Estimated by a model fitted to DFT

{"formula": "film of cubic SrHg (111) on cubic Pd3Sn (111)", "xc": "surrogate r2SCAN+rVV10", "work of separation [J/m²]": 2.11}
{"formula": "film of tetragonal InGaP2 (100) [zincblende (110)] on cubic titanium nickel tin (100)", "xc": "surrogate r2SCAN+rVV10", "work of separation [J/m²]": 1.77}
{"formula": "film of cubic LaZn (111) on bcc lithium (100)", "xc": "surrogate r2SCAN+rVV10", "work of separation [J/m²]": 1.31}
{"formula": "film of α-Ti3SiC2 (10-12) on zinc-blende zinc telluride (100)", "xc": "surrogate r2SCAN+rVV10", "remark": "this method failed a lab check: work of separation", "work of separation [J/m²]": 1.16}